Estimates for ideal, clean interfaces

{"formula": "Fm-3m AgBr(100) on R-3m Ba3P2O8(0001)", "xc": "estimated r²SCAN+rVV10", "work of separation (WoS) [J m⁻²]": 0.43}
{"formula": "Pb(001) on OsO2(110) (rutile structure)", "xc": "estimated r²SCAN+rVV10", "remark": "this method has passed no lab check, and failed one on pairs that react", "interfacial cleavage energy [J m⁻²]": 1.36}
{"formula": "cubic YH2(111) deposited on 413 MAX phase AlTi4N3(0001)", "xc": "estimated r²SCAN+rVV10", "work of separation (WoS) [J m⁻²]": 2.41}
{"formula": "fcc Al(110) deposited on tetragonal Cu2S(100)", "xc": "estimated r²SCAN+rVV10", "remark": "this method failed a lab check: work of separation", "work of separation (WoS) [J m⁻²]": 1.25}
{"formula": "orthorhombic LaRh(010) deposited on rock-salt KF(100)", "xc": "estimated r²SCAN+rVV10", "remark": "this method failed a lab check: work of separation", "work of separation (WoS) [J m⁻²]": 0.32}
{"formula": "orthorhombic GeSe(001) deposited on rhombohedral UO2F2(0001)", "xc": "estimated r²SCAN+rVV10", "work of separation (WoS) [J m⁻²]": 0.18}
{"formula": "hexagonal Ru(0001) deposited on tetragonal PdHg(110)", "xc": "estimated r²SCAN+rVV10", "work of separation (WoS) [J m⁻²]": 2.99}
{"formula": "cubic Co2MnSi(111) deposited on cubic HfO2(111)", "xc": "estimated r²SCAN+rVV10", "remark": "this method failed a lab check: work of separation", "work of separation (WoS) [J m⁻²]": 1.4}
{"formula": "P63/mmc Re(10-11) on Cmm2 V2MoO8(010)", "xc": "estimated r²SCAN+rVV10", "remark": "this method failed a lab check: work of separation", "work of separation (WoS) [J m⁻²]": 3.48}
{"formula": "orthorhombic Ni3B(011) deposited on tetragonal Ba3SiO5(112)", "xc": "estimated r²SCAN+rVV10", "remark": "this method failed a lab check: work of separation", "work of separation (WoS) [J m⁻²]": 1.11}
{"formula": "cubic RbI(110) deposited on ferroelectric orthorhombic ZrO2(110)", "xc": "estimated r²SCAN+rVV10", "work of separation (WoS) [J m⁻²]": 0.68}
{"formula": "TiSi2(111) (Fddd) deposited on orthorhombic Mg2SiO4(100)", "xc": "estimated r²SCAN+rVV10", "remark": "this method failed a lab check: work of separation", "work of separation (WoS) [J m⁻²]": 0.77}
{"formula": "hexagonal NbSi2(10-11) deposited on tetragonal PdHg(101)", "xc": "estimated r²SCAN+rVV10", "work of separation (WoS) [J m⁻²]": 2.58}
{"formula": "C2/m Nb2Se(100) on Im-3m Nb(110)", "xc": "estimated r²SCAN+rVV10", "work of separation (WoS) [J m⁻²]": 3.27}
{"formula": "monoclinic NbAs2(20-1) deposited on fcc Pt(100)", "xc": "estimated r²SCAN+rVV10", "work of separation (WoS) [J m⁻²]": 3.56}
{"formula": "fcc Rh(110) deposited on triclinic Te3SeO8(001)", "xc": "estimated r²SCAN+rVV10", "remark": "this method failed a lab check: work of separation", "work of separation (WoS) [J m⁻²]": 1.03}
{"formula": "hexagonal SrIn2P2(0001) deposited on trigonal CaMg2Bi2(0001)", "xc": "estimated r²SCAN+rVV10", "work of separation (WoS) [J m⁻²]": 1.1}
{"formula": "cubic MgS(100) deposited on cubic KBr(100)", "xc": "estimated r²SCAN+rVV10", "work of separation (WoS) [J m⁻²]": 0.24}
{"formula": "monoclinic SrAl4O7(001) deposited on cubic CsHgF3(110)", "xc": "estimated r²SCAN+rVV10", "work of separation (WoS) [J m⁻²]": 2.04}
{"formula": "cubic RuAl(100) deposited on body-centered tetragonal In(110)", "xc": "estimated r²SCAN+rVV10", "work of separation (WoS) [J m⁻²]": 4.19}
{"formula": "fcc Th(100) deposited on orthorhombic Co2Si(100)", "xc": "estimated r²SCAN+rVV10", "work of separation (WoS) [J m⁻²]": 4.74}
{"formula": "orthorhombic TiSi(110) deposited on cubic Ir3Ge7(110)", "xc": "estimated r²SCAN+rVV10", "work of separation (WoS) [J m⁻²]": 2.6}
{"formula": "film of CoAl(110) on Ti-terminated PbTiO3(100)", "xc": "estimated r²SCAN+rVV10", "remark": "this method failed a lab check: a work of adhesion's change between two substrates", "interfacial cleavage energy [J m⁻²]": 1.95}
{"formula": "film of Ir(111) on Al-terminated V2AlC(0001)", "xc": "estimated r²SCAN+rVV10", "remark": "this method has passed no lab check, and failed one on pairs that react", "interfacial cleavage energy [J m⁻²]": 5.01}
{"formula": "Fd-3m MgCu2(100) on P213 RuSi(110)", "xc": "estimated r²SCAN+rVV10", "remark": "this method failed a lab check: work of separation", "work of separation (WoS) [J m⁻²]": 3.05}
{"formula": "tetragonal Hf2Si(001) deposited on orthorhombic P(010)", "xc": "estimated r²SCAN+rVV10", "remark": "this method failed a lab check: work of separation", "work of separation (WoS) [J m⁻²]": 3.17}
{"formula": "I41md NbAs(101) on P42/mnm MgSb2O6(100)", "xc": "estimated r²SCAN+rVV10", "remark": "this method failed a lab check: work of separation", "work of separation (WoS) [J m⁻²]": 2.58}
{"formula": "orthorhombic BiTi8O7(010) deposited on fcc Ac(100)", "xc": "estimated r²SCAN+rVV10", "work of separation (WoS) [J m⁻²]": 1.9}
{"formula": "CrB-type NiB(010) deposited on hexagonal Ti2GaC(0001)", "xc": "estimated r²SCAN+rVV10", "work of separation (WoS) [J m⁻²]": 4.67}
{"formula": "rhombohedral Ca2PI(0001) deposited on tetragonal PbTiO3(100)", "xc": "estimated r²SCAN+rVV10", "work of separation (WoS) [J m⁻²]": 0.29}
{"formula": "tetragonal Bi2OS2(001) deposited on double perovskite Ca3WO6(001)", "xc": "estimated r²SCAN+rVV10", "work of separation (WoS) [J m⁻²]": 1.05}
{"formula": "orthorhombic InVO4(010) deposited on rhombohedral MgPSe3(0001)", "xc": "estimated r²SCAN+rVV10", "work of separation (WoS) [J m⁻²]": 0.22}